Calculated results with some random noise added

WSe2 [P63/mmc], interstitial Cu diffusion, bulk 2H, charge +1 by approximate HSE06 -> kinetic barrier to long-range diffusion (within the (0 0 1) plane) 0.32 eV